Estimates for ideal, clean interfaces

| Formula | Functional | Separation work [J/m²] |
|---|---|---|
| R-3m Ge4As2Te7(0001) on R-3 YI3(0001) | ML-r2SCAN+rVV10 | 0.22 |